{"formula": "Sc9CuGe2BPt2C4", "sg": "P-6m2, No. 187", "xc": "ML-r2SCAN", "plasma frequency [eV]": 3.30}
{"formula": "Mg5Pt6Cu", "sg": "P6_3/mcm, No. 193", "xc": "ML-r2SCAN", "plasma frequency [eV]": 5.43}
{"formula": "CaPtAgGe", "sg": "P4/nmm, No. 129", "xc": "ML-r2SCAN", "plasma frequency [eV]": 4.87}
{"formula": "Sc2TiNbMoIn", "sg": "Pm", "xc": "ML-r2SCAN", "plasma frequency [eV]": 2.53}